| Crystal | Symmetry | System | Functional | Remark | Result |
|---|---|---|---|---|---|
| NiSb$_{2}$ | P$\bar{3}$m1 | - | ML-rev-vdW-DF2 | - | formation enthalpy -0.16 eV/atom |
| ZnHf$_{2}$O$_{5}$ | Pnma | pair of Zn_Hf and Hf_Zn antisite defects, charge: 0 | ML-DFT-r2SCAN | - | energy cost of swapping two nearby atoms 1.37 eV |
| Li3Y3Hf2TiS12 | P-1 | (023) surface, from the bulk band edges | ML-DFT-HSE06 | - | ionization potential 6.49 eV |
| a-Se$_{57}$Sb$_{35}$Ag$_{8}$ | - | - | ML-r²SCAN+rVV10 | a learned potential made the glass | mass density (ρ) 5.47 g/cm3 |